# Output of a DFT surrogate for real and hypothetical materials (not simulated directly)

At the ML-DFT-r2SCAN level, trigonal Hf₂PtZn₆ (space group No. 164) shows a ⟨ε2^inter⟩ (800–2500 nm) of 48.7.

At the ML-DFT-r2SCAN level, orthorhombic AuPdScY (space group No. 38) shows a ⟨ε2^inter⟩ (800–2500 nm) of 38.6.

At the ML-DFT-r2SCAN level, Au2BSi (space group I4/mmm) shows a ⟨ε2^inter⟩ (800–2500 nm) of 38.9.

According to ML-DFT-r2SCAN, hexagonal InN₂PTi₄ (space group No. 187) has a ⟨ε2^inter⟩ (800–2500 nm) of 37.4.

At the ML-r²SCAN+rVV10 level, tetragonal Bi₂FrInSr (space group No. 119) shows a ⟨ε2^inter⟩ (800–2500 nm) of 4.9.

According to ML-DFT-r2SCAN, hexagonal Pd₂Sn₃Y (space group No. 191) has a ⟨ε2^inter⟩ (800–2500 nm) of 31.6.

At the ML-r²SCAN+rVV10 level, cubic Au₄Bi₂₀Pd₂Pt₄Sr (space group No. 204) shows a ⟨ε2^inter⟩ (800–2500 nm) of 54.7.

At the ML-DFT-r2SCAN level, orthorhombic Pd₂PtSi (space group No. 69) shows a ⟨ε2^inter⟩ (800–2500 nm) of 42.3.

According to ML-DFT-r2SCAN, orthorhombic PdSi₄Tm (space group No. 55) has a ⟨ε2^inter⟩ (800–2500 nm) of 39.5.

According to ML-DFT-r2SCAN, cubic Al₇Ga₃Sn₇Y₃ (space group No. 215) has a ⟨ε2^inter⟩ (800–2500 nm) of 79.2.

According to ML-DFT-r2SCAN, AlCo8Ir (space group I4/m) has a ⟨ε2^inter⟩ (800–2500 nm) of 51.9.

At the ML-DFT-r2SCAN level, cubic CaSi₆ (space group No. 229) shows a ⟨ε2^inter⟩ (800–2500 nm) of 11.6.

At the ML-DFT-r2SCAN level, TaFe4SbPt4Au3 (space group C2/m) shows a ⟨ε2^inter⟩ (800–2500 nm) of 45.2.

At the ML-DFT-r2SCAN level, orthorhombic Rh₂YZn₃ (space group No. 63) shows a ⟨ε2^inter⟩ (800–2500 nm) of 38.5.

At the ML-DFT-r2SCAN level, hexagonal AuBi₂Zr₃ (space group No. 182) shows a ⟨ε2^inter⟩ (800–2500 nm) of 32.8.

According to ML-DFT-r2SCAN, Sr2Ca6IrCr (space group Fm-3m) has a ⟨ε2^inter⟩ (800–2500 nm) of 24.6.